Approximate values: calculated results with some random noise added.

The transition level above valence band (+2/+1) obtained with approximate HSE for the Ti-Li pair (Ti_Ga–Li_Ga) in monoclinic Ga2O3 is 0.67 eV.
Note on Ca migration by the vacancy mechanism in Al2O3 (C2/m, θ-phase, on Al's site, paired with a vacancy of Al, charge -4) (remark: r2SCAN's barrier changed by +0.33 eV from the smaller supercell to the larger, so it may not be converged in the cell's size): upper bound on the migration barrier (in all three dimensions) with approximate r²SCAN is 3.67 eV.
With approximate PBE0, the binding energy (positive if they attract) (Be_Al(0) + Zn_Al(-1) → Be_Al–Zn_Al(-1)) for the Zn-Be pair (Zn_Al–Be_Al) in AlN is about 0.51 eV.
With approximate r²SCAN+rVV10 with HSE06 band edges, the valence offset (film less substrate) for orthorhombic SrCaGe(001) on top of rhombohedral Al2O3(0001) is 6.32 eV.
